# Values estimated by a neural network for known or invented materials

RuB2/AlN (000-1) metal-semiconductor junction
functional: ML-r2SCAN with HSE06 band edges
remark: this method failed a lab check
φ_Bn: 1.8 eV

As6 Sc5 Y1 (space group C2/m, no. 12), (131)-oriented surface
functional: ML-r2SCAN meta-GGA
electron work function: 4.2 eV

Al1 Pt5 Si1 (space group Pmm2, no. 25), (201)-oriented surface
functional: ML-RPBE
RPBE-calculated adsorption energy E_ads for OH: -0.2 eV

Tl2Ti2O7 (space group Fd-3m)
functional: ML-r2SCAN+U
rigidity modulus: 63 GPa

Au3 Cs3 Sn2 (space group R-3m, no. 166)
functional: ML-HSE06 hybrid DFT
estimated E_g: 1.3 eV

melt-quenched amorphous 33.3B2O3·58.7SiO2·8MgO
functional: ML-r2SCAN+rVV10
remark: a learned potential made the glass
E_form: -2.8 eV/atom

V (110)–LaPO4 (010) interface
functional: ML-r2SCAN+rVV10 with HSE06 band edges
φ_Bn: 2.8 eV

melt-quenched amorphous (SiO2)0.925(La2O3)0.075
functional: ML-r2SCAN+rVV10
remark: a learned potential made the glass
Young's modulus E: 64 GPa